Surrogate-model predictions

We ran ML-estimated r2SCAN+rVV10 on face-centered cubic Ag(100) on top of tetragonal Hf$_2$Si(211) and found that its W$_{sep}$ is 2.68 J m⁻².
We ran ML-estimated r2SCAN+rVV10 on cubic RuAl(100) on top of tetragonal Ta$_2$Si(101) and found that its W$_{sep}$ is 6.2 J m⁻².
We ran ML-estimated r2SCAN+rVV10 on P4/mbm YB4(100) on I4/mcm Ni2B(110) and found that its W$_{sep}$ is 3.63 J m⁻².
We ran ML-estimated r2SCAN+rVV10 on tetragonal Ta$_2$Si(101) on top of orthorhombic BiInO$_3$(010) (remark: this method failed a lab check: work of separation) and found that its W$_{sep}$ is 2.76 J m⁻².
We ran ML-estimated r2SCAN+rVV10 on L12 HfIr$_3$(110) on top of α-V$_3$S(110) and found that its W$_{sep}$ is 4.46 J m⁻².
When fcc Cu(100) on top of stannite Cu$_2$CdSnTe$_4$(001) is calculated with ML-estimated r2SCAN+rVV10 (remark: this method failed a lab check: work of separation), the W$_{sep}$ is 1.47 J m⁻².
We ran ML-estimated r2SCAN+rVV10 on cubic BP(110) on top of orthorhombic Ag$_2$SeO$_4$(011) and found that its W$_{sep}$ is 0.97 J m⁻².
When Fd-3m MgSc2S4(100) on P-43m Cu3NbS4(100) is calculated with ML-estimated r2SCAN+rVV10, the W$_{sep}$ is 0.59 J m⁻².
When hexagonal BN(0001) on top of rhombohedral SmSI(0001) is calculated with ML-estimated r2SCAN+rVV10, the W$_{sep}$ is 0.22 J m⁻².
When orthorhombic Si$_2$N$_2$O(010) on top of orthorhombic TlAgTe(001) is calculated with ML-estimated r2SCAN+rVV10, the W$_{sep}$ is 1.05 J m⁻².
We ran ML-estimated r2SCAN+rVV10 on TiSi$_2$(010) [Fddd] on top of hexagonal TiSe(10$\bar{1}$0) and found that its W$_{sep}$ is 1.77 J m⁻².
We ran ML-estimated r2SCAN+rVV10 on cubic Ca(111) on top of cubic Li$_2$Te(111) (remark: this method failed a lab check: work of separation) and found that its W$_{sep}$ is 0.56 J m⁻².
When cubic NiMnSb(100) on top of cubic ScAl$_3$(111) is calculated with ML-estimated r2SCAN+rVV10, the W$_{sep}$ is 2.92 J m⁻².
We ran ML-estimated r2SCAN+rVV10 on rhombohedral SrCN$_2$(01$\bar{1}$2) on top of cubic AlP(110) and found that its W$_{sep}$ is 1.42 J m⁻².
When orthorhombic CoGe$_2$(111) on top of L12 VIr$_3$(100) is calculated with ML-estimated r2SCAN+rVV10, the W$_{sep}$ is 4.82 J m⁻².
We ran ML-estimated r2SCAN+rVV10 on R-3m BaNiF6(11-20) on F-43m GaN(110) and found that its W$_{sep}$ is 0.89 J m⁻².
We ran ML-estimated r2SCAN+rVV10 on orthorhombic CaBr$_2$(110) on top of cubic CeO$_2$(110) and found that its W$_{sep}$ is 0.33 J m⁻².
We ran ML-estimated r2SCAN+rVV10 on Fm-3m HfO2(110) on Fm-3m PbSe(110) and found that its W$_{sep}$ is 0.77 J m⁻².
We ran ML-estimated r2SCAN+rVV10 on rhombohedral CuInO$_2$(01$\bar{1}$2) on top of rhombohedral TlErS$_2$(0001) and found that its W$_{sep}$ is 0.38 J m⁻².
When face-centered cubic Ag(110) on top of rhombohedral Ni$_3$S$_2$(21$\bar{3}$1) is calculated with ML-estimated r2SCAN+rVV10, the W$_{sep}$ is 1.25 J m⁻².
When tetragonal W$_5$Si$_3$(101) on top of β-MoTe$_2$(001) is calculated with ML-estimated r2SCAN+rVV10, the W$_{sep}$ is 1.38 J m⁻².
When Sr(001) on top of Ti$_2$N(110) is calculated with ML-estimated r2SCAN+rVV10 (remark: this method has passed no lab check, and failed one on pairs that react), the W$_{sep}$ is 1.54 J m⁻².
When cubic PtAl(110) on top of orthorhombic LaYO$_3$(100) is calculated with ML-estimated r2SCAN+rVV10 (remark: this method failed a lab check: work of separation), the W$_{sep}$ is 1.66 J m⁻².
When Pbcn W2C(111) on Im-3m Li(100) is calculated with ML-estimated r2SCAN+rVV10, the W$_{sep}$ is 2.69 J m⁻².
We ran ML-estimated r2SCAN+rVV10 on Y(0001) on top of N-terminated Ta$_2$N(0001) (remark: this method has passed no lab check, and failed one on pairs that react) and found that its W$_{sep}$ is 3.88 J m⁻².
We ran ML-estimated r2SCAN+rVV10 on Pnma IrSi(011) on Pnma PdSi(011) and found that its W$_{sep}$ is 3.58 J m⁻².
When monoclinic HfSe$_3$(001) on top of tetragonal CuAlS$_2$(110) is calculated with ML-estimated r2SCAN+rVV10, the W$_{sep}$ is 0.39 J m⁻².
We ran ML-estimated r2SCAN+rVV10 on C2/c Ta2O5(110) on Fm-3m BaO(100) and found that its W$_{sep}$ is 1.61 J m⁻².
When β-W(110) on top of TiSi$_2$(010) [Cmcm] is calculated with ML-estimated r2SCAN+rVV10, the W$_{sep}$ is 4.75 J m⁻².
When bcc Cs(110) on top of tetragonal NbAs(101) is calculated with ML-estimated r2SCAN+rVV10, the W$_{sep}$ is 1.25 J m⁻².
We ran ML-estimated r2SCAN+rVV10 on Re(0001) on top of YF$_3$(111) (remark: this method failed a lab check: a work of adhesion's change between two substrates) and found that its W$_{sep}$ is 0.66 J m⁻².
We ran ML-estimated r2SCAN+rVV10 on rhombohedral LiRhO$_2$(10$\bar{1}$4) on top of SiO$_2$(100) [I$\bar{4}$2d] and found that its W$_{sep}$ is 1.33 J m⁻².